Surrogate-model predictions

Formula & Method & Remark & Ideal work of separation [J/m2] \\
\hline
tetragonal NbAs(001) on cubic HoTl(100) & ML-estimated r2SCAN+rVV10 & - & 3.64 \\
La(111) on YVO4(110) (zircon structure) & ML-estimated r2SCAN+rVV10 & this method failed a lab check: a work of adhesion's change between two substrates & 1.53 \\
hexagonal Dy(0001) on orthorhombic V3B4(112) & ML-estimated r2SCAN+rVV10 & - & 3.66 \\
P4/mmm CoPt(101) on Fm-3m PtIn2(110) & ML-estimated r2SCAN+rVV10 & - & 2.75 \\
Fm-3m Be2C(111) on Fm-3m ZrO2(111) & ML-estimated r2SCAN+rVV10 & - & 0.94 \\
I41/amd ThCl4(100) on P21/c LaTaO4(001) & ML-estimated r2SCAN+rVV10 & - & 0.29 \\
trigonal AlPO4(0001) on hexagonal MoTe2(0001) & ML-estimated r2SCAN+rVV10 & - & 0.32 \\
P-6m2 TaN(10-11) on R-3m PtCoO2(01-12) & ML-estimated r2SCAN+rVV10 & - & 4.02 \\
Fm-3m PaAs(100) on I4/m Nb5Te4(100) & ML-estimated r2SCAN+rVV10 & - & 0.4 \\
monoclinic In6S7(101) on rhombohedral TlErS2(0001) & ML-estimated r2SCAN+rVV10 & - & 0.3 \\
P63/mmc VP(10-10) on Pm-3m CsPbF3(110) & ML-estimated r2SCAN+rVV10 & this method failed a lab check: work of separation & 0.62 \\
I4/m Zr5Te4(100) on P21/c Pd7Se2(001) & ML-estimated r2SCAN+rVV10 & - & 2.22 \\
tetragonal BaAl2Te4(100) on tetragonal ScPO4(100) & ML-estimated r2SCAN+rVV10 & - & 0.2 \\
tetragonal ZrS(001) on B1 LiF(100) & ML-estimated r2SCAN+rVV10 & this method failed a lab check: work of separation & 0.29 \\
Im-3m Mo(110) on P42/mnm SnO2(101) & ML-estimated r2SCAN+rVV10 & this method failed a lab check: work of separation & 3.74 \\
P63/mmc Mo2GaC(0001) on I4/mmm Y2BiO2(101) & ML-estimated r2SCAN+rVV10 & - & 2.24 \\